Q: What does ML-r2SCAN+U give for MnRuF₆ (R3̄)?
A: The largest local moment is 4.1 Bohr magnetons.

Task: estimate the ML-DFT-r2SCAN result for Pd₃Ir₄AgGa₄Zr₄ (P2₁/m).
Answer: K/G 2.93

Q: What does ML-r2SCAN+U give for IrCoSbO₆ (P3̄1c)?
A: The gravimetric heat capacity at constant volume (298 K) is 0.356 kJ/(kg K).

Q: What does ML-DFT-r2SCAN give for PdSr₄Si₃ (I4/mcm)?
A: The C12 is 28 GPa.

Q: What does ML-r2SCAN+rVV10 give for CaSb3Te4 (Cmmm)?
A: The abs. cross section per particle volume (small sphere in water, 700–1350 nm) is 3.83 μm²/μm³.

Task: estimate the ML-DFT-r2SCAN result for CeLa₂Cs₃Te₆ (C2/m).
Answer: longitudinal wave speed cL 2.99 km/s

Task: estimate the ML-DFT-r2SCAN result for TaO₆Bi (P4/mmm).
Answer: C44 39.5 GPa

Q: What does ML-r2SCAN and r2SCAN+rVV10 give for Ag₄Tl₂HfSO₄ (C2/m)?
A: The electronic polarizability αe is 33.5 Å³ per formula unit.